- K2ZnI4 (P21): ML-r2SCAN+rVV10 (remark: without LO-TO splitting) highest Γ-point phonon frequency 187 cm⁻¹
- CrLa3S6 (No. 58): ML-r2SCAN meta-GGA (remark: without LO-TO splitting) highest Γ-point phonon frequency 375 cm⁻¹
- La3AsSe3 (No. 11): ML-r2SCAN+rVV10 (remark: without LO-TO splitting) highest Γ-point phonon frequency 197 cm⁻¹
- Ti2ZrO6 (No. 15): ML-r2SCAN meta-GGA (remark: without LO-TO splitting) highest Γ-point phonon frequency 828 cm⁻¹
- GdMgB5O10 (P21/c): ML-r2SCANh (remark: without LO-TO splitting) highest Γ-point phonon frequency 1444 cm⁻¹
- NaGeVO5 (No. 14): ML-r2SCAN+rVV10 (remark: without LO-TO splitting) highest Γ-point phonon frequency 993 cm⁻¹
- BiGaTiO5 (C2/c): ML-r2SCAN meta-GGA (remark: without LO-TO splitting) highest Γ-point phonon frequency 770 cm⁻¹
- Au5Si (No. 155): ML-r2SCAN meta-GGA (remark: without LO-TO splitting) highest Γ-point phonon frequency 280 cm⁻¹
- C4Ga2O9 (No. 14): ML-r2SCAN meta-GGA (remark: without LO-TO splitting) highest Γ-point phonon frequency 1789 cm⁻¹
- K2SeBr4I2 (I4/mmm): ML-HSEsol (remark: without LO-TO splitting) highest Γ-point phonon frequency 226 cm⁻¹
- Al4GeSb2Se (No. 121): ML-r2SCAN+rVV10 (remark: without LO-TO splitting) highest Γ-point phonon frequency 377 cm⁻¹
- Ga2BeBaO5 (No. 5): ML-r2SCAN meta-GGA (remark: without LO-TO splitting) highest Γ-point phonon frequency 863 cm⁻¹
- CdSe (No. 186): ML-r2SCAN meta-GGA (remark: without LO-TO splitting) highest Γ-point phonon frequency 186 cm⁻¹
- GaGe3N5 (No. 174): ML-r2SCAN meta-GGA (remark: without LO-TO splitting) highest Γ-point phonon frequency 928 cm⁻¹
- Sr2InRhO6 (Fm-3m): ML-r2SCAN+U (remark: without LO-TO splitting) highest Γ-point phonon frequency 766 cm⁻¹
- Sn2Fe2Y3Ca3 (No. 221): ML-r2SCAN meta-GGA (remark: without LO-TO splitting) highest Γ-point phonon frequency 231 cm⁻¹